Estimates, from a fitted model

For each compound: ML-estimated energy gap [electronvolts]; ML-estimated formation enthalpy [eV/atom]
Nb3PbO8: 2.95 -2.6
Cs3Sb1.04Bi0.96Cl9: 2.81 -1.6
SrNa4(BO3)2: 5.09 -2.5
Ga1.67As0.33Te0.15: 0.88 -0.17
KAg1.8Cu0.2PS4: 2.93 -0.59
Cu1.07Ag0.93ZnSnSe4: 1.00 -0.45
Mg0.82Hg2.18P2: 0.76 -0.21
Gd1.19Sc0.81Se3: 1.16 -2.0
ScMn2TeO6: 2.69 -2.3
C4CuNiO4: 2.40 -0.61
GdBi2HS2Cl4: 2.08 -1.2
Zn8.36Fe0.64S8: 3.18 -1.0
Bi2SeI1.7Cl0.3O11: 3.73 -0.76
Re2Bi4O13: 2.22 -1.5
Cu2CdSn0.75Ge0.25S4: 1.50 -0.51
Cd0.95Hg0.05S: 2.23 -0.75